Calculated results with some random noise added

We ran approximate HSE06 on N on O's site next to Y on Al's site in α-Al2O3 (remark: N_O–Y_Al(+4) may not be converged; the host may rearrange around N_O–Y_Al(+3); the host may rearrange around N_O–Y_Al(+4)) and found that its +4/+3 ionization level above the VBM is 0.83 eV.
When the Si_Al-Zr_Al pair in wurtzite AlN (P63mc) is calculated with approximate HSE06 (remark: the host may rearrange around Si_Al–Zr_Al(-1); the host may rearrange around Si_Al–Zr_Al(-2)), the transition level above valence band (-1/-2) is 5.5 eV.
We ran approximate HSE06 on N on O's site next to Sn on Hf's site in monoclinic HfO2 (remark: some electrons of N_O–Sn_Hf(-3) may be the host's own) and found that its transition level above valence band (-1/-3) is 4.95 eV.